Rough figures, taken from calculations and perturbed at random

We ran approximate HSE06 on S on O's site next to interstitial N in monoclinic HfO2 (remark: S_O–N_i(+6) may not be converged; S_O–N_i can rearrange into a lower defect; N_i can rearrange into a lower defect; a level of S_O–N_i may be missing) and found that its binding energy (positive if they attract) (S_O(+4) + N_i(+2) → S_O–N_i(+6)) is -0.63 eV. We ran approximate HSE06 on B on Ga's site next to a vacancy of Ga in wurtzite GaN (remark: B_Ga–v_Ga can rearrange into a lower defect) and found that its binding energy with pair and constituents neutral is 1.01 eV.